{"formula": "a-Nb–Ti–Ta–Si–O (10.6 at.% Nb, 10.6 at.% Ti, 7 at.% Ta, 2.1 at.% Si and 69.6 at.% O)", "xc": "ML-r2SCAN+rVV10", "remark": "a learned potential made the glass", "tensile modulus [GPa]": 87}
{"formula": "MoB in contact with 6H-SiC(000-1)", "xc": "ML-r2SCAN with HSE06 band edges", "remark": "this method failed a lab check", "φBn [eV]": 1.05}
{"formula": "Cs2PdRh2S4", "sg": "Fmmm, No. 69", "xc": "ML-r2SCAN+rVV10", "Tr(κL)/3 of the isotopically pure material at 300 K (BTE, r2SCAN functional) [W/m-K]": 2.80}
{"formula": "SrReO4", "sg": "P21/c", "case": "Cl on O's site", "xc": "ML-r2SCAN with HSE06 band edges", "remark": "further charges may be stable", "(+1/0) CTL above the VBM [eV]": 0.84}
{"formula": "film of P-3m1 CaO2H2(0001) on P-3m1 ZrSe2(0001)", "xc": "ML-r2SCAN+rVV10 with HSE06 band edges", "VBM of the film relative to the substrate [eV]": -0.41}
{"formula": "RbLi4AlIrO8", "sg": "Cc, No. 9", "xc": "ML-r2SCAN", "remark": "without LO-TO splitting", "highest-frequency Γ mode without LO–TO splitting [cm-1]": 857}
{"formula": "Fm-3m Ag(111) contact to P21/m ZrSe3(001)", "xc": "ML-r2SCAN+rVV10 with HSE06 band edges", "remark": "this method failed a lab check", "φBn [eV]": 0.21}
{"formula": "CeVO4", "sg": "P-1, No. 2", "xc": "ML-r2SCAN+U and HSE06", "ε(0)": 15.8}